According to ML-r2SCAN with HSE06's shift, amorphous Hf77P17Si6 oxide (remark: a learned potential made the glass; this method failed a lab check) has an estimated E_Tauc of 5.73 eV.

According to ML-r2SCAN+rVV10, the hexagonal Ti(0001)/tetragonal BaTiO3(100) interface (remark: this method failed a lab check) has an interfacial work of separation of 3.30 J m⁻².

At the ML model of a dielectric-dependent hybrid with spin–orbit coupling level, a β-Al1.25In0.25Ga0.5O3/β-AlxIn1−xGaO3 (x = 0.75) heterostructure on β-In0.5Ga1.5O3(001) (remark: this method failed a lab check) shows a conduction band offset of β-Al0.75In0.25GaO3 with respect to β-Al1.25In0.25Ga0.5O3 of -0.21 eV.

According to ML-r²SCAN, La5ScIn6 (I4/mmm) has a plasma energy ħω_p of 2.80 eV.

According to ML-r2SCAN+rVV10, amorphous Ta0.36Bi0.34P0.2Zr0.1O2.11 (remark: a learned potential made the glass) has a Young modulus of 66 GPa.

At the ML-r2SCAN+rVV10 level, Ag2AuAsTe4 (P2/m) shows a formation enthalpy of 0.00 eV/atom.

According to ML-r²SCAN, LiHf3As4 (Pmm2) has a formation enthalpy of -1.06 eV/atom.

At the ML-r²SCAN level, Hf2RuCu (P4/mmm) shows a bulk modulus B0 of 168 GPa.

According to ML-r²SCAN, Ca2RhPtZn (Imm2) has a bulk modulus B0 of 85 GPa.

According to ML-r2SCAN+rVV10, Ba5ScS6 (131) (C2/m) has a WF of 1.76 eV.

At the ML-r2SCAN with HSE06 band edges level, InGaP2(110) with a PdPb2 overlayer (remark: this method failed a lab check) shows an electron injection barrier of 0.97 eV.

According to ML-r²SCAN, amorphous Si0.5In0.5O1.75 (remark: a learned potential made the glass) has a static relative permittivity εr of 9.2.